Output of a DFT surrogate for known or invented materials:

Compound	Space group	Functional	Direction-averaged coefficient of linear thermal expansion (CLTE) at 300 K [10⁻⁶/K]
titanium sulfide (TiS₂)	P3̄m1	ML-r2SCAN+rVV10	19.3
C18H17NO	P-1	ML-DFT-r2SCAN	22.3